Neural-network predictions for known or invented materials (not first-principles results):

compound  symmetry  system  functional  remark  result
Hf2N2S  P-3m1, trigonal  carbon-for-nitrogen substitution (C_N), Δμ at the growth limit of lowest defect ΔHf  ML-r²SCAN with HSE06 band edges  further charges may be stable  formation energy with the Fermi level at midgap 1.6 eV
Nb2TcTe2O11  P3m1, trigonal  -  ML-r2SCAN meta-GGA  -  B0 61 GPa
Ni6SnBi  Cmcm, orthorhombic  -  ML-r2SCAN meta-GGA  -  B0 152 GPa
arsenene monolayer supported on osmium (10-10)  -  -  ML-r²SCAN+rVV10  -  unrelaxed interfacial cleavage energy 3.2 J/m²
PtGa2Zn6  Fmmm  -  ML-r2SCAN meta-GGA  -  plasma frequency ωp 7.1 eV
cerium (001)/rock salt-structured vanadium carbide (001) stack  -  -  ML-r²SCAN+rVV10  this method failed a lab check  reversible work per unit area to separate the interface into two free surfaces 2.8 J/m²
Pm-3m LiTl(100) on P-6m2 InSe(0001)  -  -  ML-r²SCAN+rVV10  this method failed a lab check  work per unit area to separate the interface into two free surfaces 0.8 J/m²
β-In0.25Ga1.75O3/β-Al1.5Ga0.5O3 on β-Al0.5In0.25Ga1.25O3(001)  -  -  an ML model of a dielectric-dependent hybrid+SOC  this method failed a lab check  valence band offset (first layer relative to the second layer) 0.3 eV
VW3Rh2B4  Amm2, orthorhombic  -  ML-r2SCAN meta-GGA  -  B0 328 GPa
Y2Cu6Ag  P-3m1, trigonal  -  ML-r2SCAN meta-GGA  -  enthalpy of formation -0.1 eV/atom
C2/m CuAl (001) contact on F-43m boron phosphide (110)  -  -  ML-r²SCAN+rVV10 with HSE06 band edges  this method failed a lab check  n-type SBH 1.3 eV
AgZn2InS4  Cm, monoclinic  -  ML-r2SCAN meta-GGA  without LO-TO splitting  maximum zone-center phonon frequency (no LO-TO splitting) 353 cm^-1